Surrogate-model predictions

According to ML-HSE06, sodium in place of one gallium atom next to zirconium at a gallium site in zinc-blende GaAs (F-43m) has a binding energy of the complex formed via Na_Ga(-2) + Zr_Ga(+1) → Na_Ga–Zr_Ga(-1) of 0.61 eV.
According to surrogate r2SCAN, Se_O with a neighbouring V_O with charge 0 in hexagonal La2O3 has a diffusion barrier of 2.73 eV.
According to surrogate r2SCAN, the +1 state of diffusing F interstitials in Al2O3 (θ-phase) has a migration barrier of 1.31 eV.
According to ML-HSE06, the P_Te-Li_i pair in zinc-blende ZnTe has a defect-pair binding energy for P_Te(-1) + Li_i(+1) → P_Te–Li_i(0) of 0.52 eV.
According to ML-estimated HSE06, Ta_i with charge 0 in Si3N4 (β-phase) has a migration enthalpy of 1.02 eV.
According to ML-estimated HSE06, an extra, interstitial copper atom beside hafnium replacing a zirconium atom in monoclinic ZrO2 has an association energy for Hf_Zr(0) + Cu_i(+1) → Hf_Zr–Cu_i(+1) of 0.02 eV.
At the ML-estimated HSE06 level, Be at a W site paired with N in place of one S atom in 2H-WS2 (P63/mmc) shows a pair binding energy (Be_W(0) + N_S(-1) → Be_W–N_S(-1)) of 0.16 eV.
According to estimated HSE06, Sc occupying one Ti site adjacent to Be at a site normally held by Sr in antiferrodistortive SrTiO3 has a binding energy with pair and constituents neutral of 0.33 eV.
According to estimated HSE06, the Ag_Si-Pd_Si pair in diamond cubic Si (Fd-3m) has a reaction energy gain for Ag_Si(0) + Pd_Si(+1) → Ag_Si–Pd_Si(+1) of 1.55 eV.
According to surrogate HSE06, Sc on Si's site next to interstitial H in α-quartz SiO2 (P3221) has an energy gain upon Sc_Si(-1) + H_i(+1) → Sc_Si–H_i(0) of 1.9 eV.
According to ML-HSE06, the first-neighbour pair formed by the C_Y substitutional defect and substitutional F on the O site in bixbyite Y2O3 has a binding energy (positive if they attract) (between neutral defects) of 2.63 eV.
At the ML-estimated r2SCAN level, the interstitial Mn atom carrying total charge +3 in 4H-SiC shows a migration barrier of 2.82 eV.
At the estimated HSE06 level, the In_Hf-Re_Hf pair in baddeleyite-type HfO2 shows an energy lowering upon pairing, In_Hf(-1) + Re_Hf(+1) → In_Hf–Re_Hf(0) of 0.3 eV.
At the estimated HSE06 level, As on In's site next to P on O's site in bixbyite In2O3 (remark: shallow levels aren't counted) shows a transition level for +3/+1 relative to the VBM of 1.54 eV.
According to ML-HSE06, a complex of a Be_Al substitution and a Fe atom occupying an Al site in wurtzite AlN has an energy lowering upon pairing, Be_Al(0) + Fe_Al(+1) → Be_Al–Fe_Al(+1) of 0.14 eV.
At the surrogate HSE06 level, Mo substituting for Si paired with the N vacancy in Si2N2O (Cmc21) (remark: shallow levels aren't counted) shows a transition level for -2/-3 relative to the VBM of 6.47 eV.
At the ML-estimated r2SCAN level, the In interstitial [+1] in LaAlO3 (R-3c) (rhombohedral) shows a rate-limiting migration barrier of 1.02 eV.
According to ML-predicted HSE06, an extra C atom between lattice sites as a nearest neighbour of Y substituting for Ge in diamond-cubic Ge has a defect-pair binding energy for Y_Ge(-1) + C_i(+1) + h⁺ → Y_Ge–C_i(+1) of 1 eV.
At the surrogate r2SCAN level, Sc(Cu) diffusing via V(Cu) in Cu (fcc) shows a hopping barrier for long-range diffusion of 0.83 eV.
At the estimated HSE06 level, an interstitial Li atom with Cr at an interstitial site as its nearest neighbour in c-BN shows a binding energy for Cr_i(0) + Li_i(+1) → Cr_i–Li_i(+1) of 1.14 eV.
According to ML-HSE06, Y at a Ti site paired with interstitial Ni in rutile TiO2 has an association energy for Y_Ti(-1) + Ni_i(+2) → Y_Ti–Ni_i(+1) of 0.16 eV.
According to ML-HSE06, the Hf_Ga-V_P complex in zinc-blende GaP (F-43m) has a binding energy (positive if they attract) (Hf_Ga(+1) + v_P(-3) → Hf_Ga–v_P(-2)) of 1.99 eV.
According to estimated HSE06, an interstitial Cl atom in the first coordination shell of a single H interstitial in zinc-blende AlAs has a binding energy (Fermi level at mid-gap) of 1.13 eV.
According to surrogate HSE06, a single Hf atom replacing Ce and a single Ge atom replacing Ce on neighbouring sites in ceria (CeO2) has a neutral complex dissociation energy of 0.27 eV.
According to ML-HSE06, a complex of As on the Zr site and O at a Hf site in Hf0.5Zr0.5O2 in hafnia's polar orthorhombic form, with Hf and Zr in alternate (001) planes has a pair binding energy at total charge -5 of 0.67 eV.
According to surrogate HSE06, a hafnium atom occupying a gallium site beside hafnium replacing a gallium atom in β-Ga2O3 (C2/m) has a binding energy (positive if they attract) (Fermi level at mid-gap) of -0.32 eV.
According to ML-r2SCAN, the 0 state of interstitial Cu in bulk 2H-WSe2 has a diffusion barrier of 0.75 eV.
At the surrogate HSE06 level, an interstitial Li atom adjacent to the Mn_Zn substitutional defect in zinc-blende ZnSe shows a neutral-state association energy of 1.17 eV.
At the ML-predicted HSE06 level, an arsenic atom occupying a copper site paired with iodine in place of one oxygen atom in cuprite Cu2O shows a binding energy (Fermi level at mid-gap) of 0.62 eV.
According to surrogate hybrid DFT (HSE06), vanadium diffusing interstitially in tetragonal zirconium orthosilicate (ZrSiO₄) (No. 141) (zircon-type, net charge 0) has a migration barrier of 0.75 eV.
According to ML-predicted HSE06, one Fe atom in an interstitial position next to the Ni interstitial in rutile GeO2 (remark: shallow levels aren't counted) has a +1/0 charge-state transition energy above the VBM of 3.44 eV.
At the ML-r2SCAN level, Hf atom at an interstitial site [+4] in Sc2O3 (Ia-3) (bixbyite) shows an energy barrier for diffusion (excluding formation) of 2.28 eV.